These calculated values have been blurred a little, so none is exact.

Within approximate HSE06, the (4-/2-) transition level below the conduction band for a defect pair of Sr substituting for Hf and Ta substituting for Hf in orthorhombic hafnium oxide (Pca2_1, orthorhombic) (remark: some electrons of Sr_Hf–Ta_Hf(-4) may be the host's own) comes to 0.64 eV.
The entry for Ti on Hf's site next to interstitial H in HfSiO4 (I41/amd) records the approximate r²SCAN (3-/2-) triple acceptor level above the valence band as about 5.35 eV.
The binding energy of the complex (energy released on pairing) for neutral pair from neutral constituents that approximate HSE06 assigns to a defect pair of Ta substituting for Sn and Zn substituting for Sn in rutile tin dioxide (P4_2/mnm, tetragonal) is 2.7 eV.
Within approximate HSE06, the binding energy of the complex (energy released on pairing) for As_Si (q = +1) + Va_Si (q = 0) ⇌ (As_Si-Va_Si) (q = +1) for a defect pair of As substituting for Si and a vacant Si site in 4H-silicon carbide (remark: As_Si–v_Si(+1) can rearrange into a lower defect; As_Si–v_Si can rearrange into a lower defect; v_Si can rearrange into a lower defect) comes to about -0.15 eV.
In the case of interstitial Sn diffusion in β-gallium oxide (charge state +4) (remark: r2SCAN's barrier changed by +0.36 eV from the smaller supercell to the larger, so it may not be converged in the cell's size; In r2SCAN a form with the displaced host atom further from the guest, or the host further rearranged, lies up to 0.5 eV below the lowest compact form), the upper limit of the migration energy for three-dimensional diffusion from approximate r²SCAN is 2.50 eV.
In the case of Si0.5Ge0.5 contacted by amorphous Ti0.50(Si,Ge)0.50 (wide sample 7) with As in place of Ge at site 5 of plane 3 (neighboring atoms: 2 Ge, 2 Si), the ΦBn shift from approximate r²SCAN (VASP, relaxed) is about -0.36 eV.
Method: approximate HSE06; property: migration energy (Em) parallel to [0 0 1]; structure: Ta migration by the interstitial mechanism in HfO2 (Pca21, polar orthorhombic, charge +5); value: 2.74 eV.
The ΔEv (Al0.5Ga0.5N relative to GaN) that approximate HSE06 + spin-orbit coupling assigns to Al0.5Ga0.5N/GaN on Al0.5Ga0.5N(0001) (remark: this method failed a lab check: barrier for holes) is -0.22 eV.
With approximate HSE06, the dopant energy on the Si lattice site in the second Si0.75Ge0.25 atomic layer from the interface, relative to the primary interface site for Be in place of Ge or Si at the interface of Si0.75Ge0.25 on Si(001) (1.69×10¹⁴ per cm²) (remark: the alloy is an ordered stand-in) is about 0.0 eV.
Our approximate r²SCAN estimate of the Em in the (-1 0 2) plane for interstitial Mg diffusion in monoclinic hafnium oxide (charge state +2) is about 3.0 eV.
Method: approximate HSE06; property: energy on the Si site in the first atomic layer of Si0.75Ge0.25 relative to the main interface site; structure: the Si0.75Ge0.25/Si(110) heterostructure with an interfacial Ge or Si atom replaced by Tl (at a coverage of 1.19 × 10¹⁴ atoms cm⁻²) (remark: the alloy is an ordered stand-in); value: about -0.02 eV.
Within the approximate HSE06 approximation, the metastable (4+/5+) transition level above the valence band for a defect pair of N substituting for O and interstitial Li in monoclinic hafnium oxide (remark: N_O–Li_i(+5) may not be converged) takes the value 2.3 eV.
We report the approximate dielectric-dependent hybrid + spin-orbit coupling ΔEv (AgNbO3 relative to K0.5Na0.5SbO3) for AgNbO3/K0.5Na0.5SbO3 on K0.5Na0.5SbO3(001) as 1.32 eV.
The ΔEv (WSi2N4 relative to LaOCl) for a LaOCl/WSi2N4 heterobilayer (remark: this method failed a lab check: barrier for holes), according to approximate r²SCAN+rVV10 with HSE06 band edges, is about 1.7 eV.
Within the approximate r²SCAN+rVV10 with HSE06 band edges approximation, the ΔEv (HfSe3 relative to YNbO4) for a HfSe3(001)/YNbO4(010) heterostructure takes the value 2.9 eV.
The segregation energy relative to bulk germanium for substitutional C on Ge or Si sites at the Si0.5Ge0.5/Ge(001) interface (at a coverage of 0.78 × 10¹⁴ atoms cm⁻²) (remark: the alloy is an ordered stand-in), according to approximate r²SCAN, is about -0.21 eV.
What does approximate r²SCAN give for the upper limit of the migration energy for three-dimensional diffusion of vacancy-mediated S diffusion on the Se sublattice in bulk 2H-tungsten diselenide (charge state 0)? about 5.63 eV.
